Estimated by a model fitted to DFT

compound  case  method  result
4H-SiC  In–P complex (In(Si)–P(C))  ML-predicted hybrid DFT (HSE06)  pairing energy (positive means attraction) for (In(Si)-P(C))⁰ formed from In(Si)⁻¹ + P(C)⁺¹ 0.38 eV
ferroelectric orthorhombic HfO2  La–vacancy complex (La(Hf)–V(Hf))  ML-hybrid DFT (HSE06)  pairing energy (positive means attraction) for (La(Hf)-V(Hf))⁻⁵ formed from La(Hf)⁻¹ + V(Hf)⁻⁴ -0.13 eV